compound, space group, system, theory, remark, result
Rb₂Ba₃SiS₆, #23, -, ML-DFT-HSE06, -, ε∞ 3.89
Ni2ZnAl, Pmc21, -, ML-DFT-r2SCAN, -, bulk modulus B 166 GPa
TlCNbS₅, #2, -, ML-r²SCAN+rVV10, -, me* 1.44 m₀
ScZn in contact with ZnTe(001), -, -, ML-DFT-r2SCAN, -, energy per unit interface area -0.08 J/m²
Ni₁₃Nb₃(103) surface, #139, -, ML-DFT-r2SCAN, -, work function 4.48 eV
Co14Ni, P42/mnm, (110) surface, ML-DFT-r2SCAN, -, E_surf 2.47 J/m²
"CoSi₂(111)/AlB2-type YSi₂(101̄0) stack, lattice match 2", -, -, ML-r²SCAN+rVV10, this method failed a lab check, work of separation (WoS) 2.31 J/m²
Cs2Y2Ti3O10, P21/c, -, ML-r²SCAN+U+rVV10, -, estimated band gap 2.84 eV
NbV₃Co₃Ir₂O₁₈, #163, 300 K, ML-r²SCAN+U, -, isotopically pure κph 5.2 W/(m·K)
VSi₂ in contact with GaAs(110), -, -, ML-DFT-r2SCAN, -, energy per unit interface area 1.65 J/m²
amorphous Si45Al35Ta20 oxide, -, -, an ML model of a learned potential, -, density 3.43 g/cm^3
Ru(112̄0)–HfS₂ monolayer interface, -, -, ML-r²SCAN+rVV10 with HSE06 band edges, this method failed a lab check, n-type SBH 0.63 eV